{"compound": "amorphous Zr71Cr29 oxide", "method": "ML-r2SCAN meta-GGA", "remark": "a learned potential made the glass", "static dielectric constant": 21}
{"compound": "amorphous 63.5SiO2–16.9CaO–13.8TiO2–5.8P2O5 (mol%)", "method": "ML-r2SCAN meta-GGA", "remark": "a learned potential made the glass", "static dielectric constant": 6.4}
{"compound": "amorphous Ba28Te38Se34", "method": "ML-r2SCAN meta-GGA", "remark": "a learned potential made the glass", "static dielectric constant": 22}
{"compound": "amorphous H44N23B25Si8 (1.727 g/cc)", "method": "ML-r2SCAN meta-GGA", "remark": "a learned potential made the glass", "static dielectric constant": 5.0}
{"compound": "amorphous La76Mg10Ta9K5 oxide", "method": "ML-r2SCAN meta-GGA", "remark": "a learned potential made the glass", "static dielectric constant": 25}
{"compound": "amorphous Si0.59Ti0.41O1.634N0.244", "method": "ML-r2SCAN meta-GGA", "remark": "a learned potential made the glass", "static dielectric constant": 9}
{"compound": "amorphous As26Sb45Se12Te17", "method": "ML-r2SCAN meta-GGA", "remark": "a learned potential made the glass", "static dielectric constant": 37}
{"compound": "amorphous Sb60Zn24Ge16 oxide", "method": "ML-r2SCAN meta-GGA", "remark": "a learned potential made the glass", "static dielectric constant": 14}
{"compound": "amorphous Ge22Se66S12", "method": "ML-r2SCAN meta-GGA", "remark": "a learned potential made the glass", "static dielectric constant": 7.2}
{"compound": "amorphous 37La2O3–63SiO2 (mol%)", "method": "ML-r2SCAN meta-GGA", "remark": "a learned potential made the glass", "static dielectric constant": 15}
{"compound": "amorphous 36ZnO–33.7ZrO2–12.4In2O3–18HfO2 (mol%)", "method": "ML-r2SCAN meta-GGA", "remark": "a learned potential made the glass", "static dielectric constant": 19}
{"compound": "amorphous 51.3SnO2–31ZnO–7Ga2O3–10.7WO3 (mol%)", "method": "ML-r2SCAN meta-GGA", "remark": "a learned potential made the glass", "static dielectric constant": 14}
{"compound": "amorphous Al0.55Sr0.3Si0.15O0.654N0.514", "method": "ML-r2SCAN meta-GGA", "remark": "a learned potential made the glass", "static dielectric constant": 11}
{"compound": "amorphous Si0.68Y0.32O1.653N0.124", "method": "ML-r2SCAN meta-GGA", "remark": "a learned potential made the glass", "static dielectric constant": 8}
{"compound": "amorphous Zr0.79Mg0.21O1.392N0.265", "method": "ML-r2SCAN meta-GGA", "remark": "a learned potential made the glass", "static dielectric constant": 24}
{"compound": "amorphous Zn47Se42S11", "method": "ML-r2SCAN meta-GGA", "remark": "a learned potential made the glass", "static dielectric constant": 12}
{"compound": "amorphous Hf48Al33Ni19 oxynitride with 11% N", "method": "ML-r2SCAN meta-GGA", "remark": "a learned potential made the glass", "static dielectric constant": 16}
{"compound": "amorphous 74.2BaO–25.8Nb2O5 (mol%)", "method": "ML-r2SCAN meta-GGA", "remark": "a learned potential made the glass", "static dielectric constant": 15}
{"compound": "amorphous Y45Ga20H27O8 at 2.064 g/cm³", "method": "ML-r2SCAN meta-GGA", "remark": "a learned potential made the glass", "static dielectric constant": 16}
{"compound": "amorphous Hf0.62Ca0.38O0.986N0.423", "method": "ML-r2SCAN meta-GGA", "remark": "a learned potential made the glass", "static dielectric constant": 18}
{"compound": "amorphous As50Ag11S39", "method": "ML-r2SCAN meta-GGA", "remark": "a learned potential made the glass", "static dielectric constant": 16}
{"compound": "amorphous B82H18 at 2.107 g/cm³", "method": "ML-r2SCAN meta-GGA", "remark": "a learned potential made the glass", "static dielectric constant": 13}
{"compound": "amorphous Si39Mg26Cu23Sr12 oxide", "method": "ML-r2SCAN meta-GGA", "remark": "a learned potential made the glass", "static dielectric constant": 8}
{"compound": "amorphous P31Te22Se47", "method": "ML-r2SCAN meta-GGA", "remark": "a learned potential made the glass", "static dielectric constant": 15}
{"compound": "amorphous 39.8La2O3–49.6WO3–10.5Bi2O3 (mol%)", "method": "ML-r2SCAN meta-GGA", "remark": "a learned potential made the glass", "static dielectric constant": 19}
{"compound": "amorphous 40.8Ta2O5–59.2MgO (mol%)", "method": "ML-r2SCAN meta-GGA", "remark": "a learned potential made the glass", "static dielectric constant": 16}
{"compound": "amorphous La83Sc17 oxide", "method": "ML-r2SCAN meta-GGA", "remark": "a learned potential made the glass", "static dielectric constant": 26}
{"compound": "amorphous Ge35Te32Se33", "method": "ML-r2SCAN meta-GGA", "remark": "a learned potential made the glass", "static dielectric constant": 16}
{"compound": "amorphous La53Hf27Pb14Si6 oxide", "method": "ML-r2SCAN meta-GGA", "remark": "a learned potential made the glass", "static dielectric constant": 23}
{"compound": "amorphous 58.3In2O3–15.7Al2O3–26.1ZnO (mol%)", "method": "ML-r2SCAN meta-GGA", "remark": "a learned potential made the glass", "static dielectric constant": 15}
{"compound": "amorphous 42La2O3–26.1Bi2O3–31.9HfO2 (mol%)", "method": "ML-r2SCAN meta-GGA", "remark": "a learned potential made the glass", "static dielectric constant": 24}
{"compound": "amorphous Ta48P24B20Si8 oxide", "method": "ML-r2SCAN meta-GGA", "remark": "a learned potential made the glass", "static dielectric constant": 10}